# Learned estimates of DFT results for real and hypothetical materials (not calculations)

Q: What does ML-r²SCAN+rVV10 give for CuZn(110) on LaInO3(010) (orthorhombic perovskite structure) (remark: this method failed a lab check)?
A: The W_sep is 2.04 J m-2.

Q: What does ML-r²SCAN+rVV10 give for Sn (100)/Hf-terminated orthorhombic perovskite-type SrHfO3 (101) (remark: this method failed a lab check)?
A: The W_sep is 0.74 J m-2.

Q: What does ML-r²SCAN+rVV10 give for CuPd (110)/monazite-type LaPO4 (010) (remark: this method failed a lab check)?
A: The W_sep is 0.69 J m-2.

Q: What does ML-r²SCAN+rVV10 give for Cr (110)/molybdenum disilicide-type MoSi2 (001) (remark: this method failed a lab check)?
A: The W_sep is 4.22 J m-2.

Task: estimate the ML-r²SCAN+rVV10 result for CuAu (101)/SiO2 (111) (α-cristobalite type) (remark: this method failed a lab check).
Answer: W_sep 0.59 J m-2

Task: estimate the ML-r²SCAN+rVV10 result for Cr (110)/MnP-type IrSi (011) (remark: this method failed a lab check).
Answer: W_sep 4.07 J m-2

Task: estimate the ML-r²SCAN+rVV10 result for Pd (001)/K2NiF4-type Sr2TiO4 (001) (remark: this method failed a lab check).
Answer: W_sep 1.25 J m-2

Q: What does ML-r²SCAN+rVV10 give for Ca (001)/orthorhombic perovskite-type LaScO3 (010) (remark: this method failed a lab check)?
A: The W_sep is 2.03 J m-2.

Task: estimate the ML-r²SCAN+rVV10 result for AgMg(110) on CaF2(111) (fluorite structure) (remark: this method failed a lab check).
Answer: W_sep 0.46 J m-2

Q: What does ML-r²SCAN+rVV10 give for Pt3Sn (111)/C-terminated tungsten carbide-type WC (0001) (remark: this method failed a lab check)?
A: The W_sep is 3.85 J m-2.

Q: What does ML-r²SCAN+rVV10 give for Au (001)/Ca-terminated orthorhombic perovskite-type CaSnO3 (010) (remark: this method failed a lab check)?
A: The W_sep is 0.85 J m-2.

Task: estimate the ML-r²SCAN+rVV10 result for Be (0001)/ilmenite-type MgTiO3 (0001) (remark: this method failed a lab check).
Answer: W_sep 0.58 J m-2

Task: estimate the ML-r²SCAN+rVV10 result for RuAl (110)/ζ-Fe2N-type V2C (110) (remark: this method failed a lab check).
Answer: W_sep 4.29 J m-2

Q: What does ML-r²SCAN+rVV10 give for Ag (001)/K2NiF4-type Sr2TiO4 (001) (remark: this method failed a lab check)?
A: The W_sep is 0.75 J m-2.

Q: What does ML-r²SCAN+rVV10 give for Al(111) on NiGe(111) (MnP structure) (remark: this method failed a lab check)?
A: The W_sep is 2.19 J m-2.

Task: estimate the ML-r²SCAN+rVV10 result for Ta(110) on Mo2N(001) (anti-anatase structure) (remark: this method failed a lab check).
Answer: W_sep 4.51 J m-2